ML estimates for materials that may not exist (not calculations).

Crystal & Space group & Method & Remark & Result \\
\hline
orthorhombic Sr₂LuInS₅ & Cmc2₁, no. 36 & ML-r2SCAN & - & maximum shear piezoelectric response d_shear 9.4 pC/N \\
rhombohedral SrY₂Ni & R3m, no. 160 & ML-r2SCAN & - & ε″ (interband, 1 eV) 29.6 \\
tetragonal EuFCl & P4/nmm, no. 129 & ML-r²SCAN and HSE06 & - & reflectance R (hν < Eg) 0.078 \\
monoclinic BaPtIn & P2₁/c, no. 14 & ML-r2SCAN & - & unscreened Drude plasma frequency ħω_p 2.46 eV \\
tetragonal Y₂MgIn₄IrPt₂ & P4̄m2, no. 115 & ML-r2SCAN & - & plasma frequency along the direction where it is highest 4.83 eV \\
Ti2Ga8Hg2As8Se7 & R3m & ML-HSE06 & - & predicted band gap with SOC 0.85 eV \\
rhombohedral Y₃Mg₂TaS₈ & R3̄m, no. 166 & ML-r2SCAN & - & zero-point energy 38.4 meV per atom \\
Sb6H4N2O4 & R3 & ML-r²SCAN+rVV10 shifted to the HSE06 gap & - & lowest photon energy with direct absorption coefficient α_dir ≥ 1 μm⁻¹ 3.18 eV \\
trigonal BiCoPtO₆ & P3̄1c, no. 163 & ML-r²SCAN+U & - & Debye characteristic temperature 449 K \\
Sc2TcSi2 & P4/mbm & ML-r2SCAN & - & atomic volume 16.7 Å³ per atom \\
monoclinic Ba₆TeSe₂S₃ & C2/m, no. 12 & ML-r²SCAN+rVV10 & - & stiffness coefficient c11 72 GPa \\
trigonal LaMgGa₂Pt₂ & P3̄m1, no. 164 & ML-r2SCAN & - & Re εr at 633 nm wavelength -4.0 \\
triclinic SbPS₃ & P1̄, no. 2 & ML-r²SCAN+rVV10 and r²SCAN & - & position of the strongest infrared absorption band 483 cm-1 \\
monoclinic Sr₂LaAg₅S₆ & C2/m, no. 12 & ML-r2SCAN & - & averaged LO-phonon energy ELO 28.4 meV \\
monoclinic AgLi₂(OH)₃ & P2₁/m, no. 11 & ML-r²SCAN+rVV10 shifted to the HSE06 gap & - & lowest photon energy with direct absorption coefficient α_dir ≥ 10 μm⁻¹ 5.26 eV \\
trigonal Mo₂O & P3̄m1, no. 164 & ML-r2SCAN & probably metallic, and in good metals electrons carry most of the heat & minimum phonon thermal conductivity 1.38 W/m·K \\